{"formula": "Hf₃AlN (001) (Cmcm)/GaAs (110) (F4̄3m), fit 3", "xc": "ML-r²SCAN+rVV10", "remark": "this method failed a lab check", "ideal work of separation [J m⁻²]": 2.11}
{"formula": "hexagonal AsNiSc", "sg": "P6₃mc", "case": "pair of Sc_Ni and Ni_Sc antisite defects, charge: 0", "xc": "ML-DFT (r2SCAN)", "E_f (close antisite pair) [eV]": 4.14}
{"formula": "monoclinic CCuSSe", "sg": "Cc", "xc": "ML-DFT (r2SCAN)", "isotropic average of the lattice thermal conductivity tensor at 300 K without isotopic disorder (phonon Boltzmann equation, r2SCAN meta-GGA) [W m-1 K-1]": 2.09}
{"formula": "B3 silver monobromide", "xc": "ML-hybrid DFT (HSE06)", "optical dielectric constant": 3.68}